Neural-network predictions for known or invented materials (not calculations)

Formula	Functional	Remark	Threshold shift [V]
amorphous SiO2/HfO2 with a mixed-oxide dipole layer (75% Mg, 25% W)	ML-r2SCAN	a learned potential made the glass; this method failed a lab check; the HfO2 is largely crystalline	-0.26
amorphous SiO2/HfO2 with a mixed-oxide dipole layer (75% Eu, 25% Ge)	ML-r2SCAN	a learned potential made the glass; this method failed a lab check; the HfO2 is largely crystalline	-0.36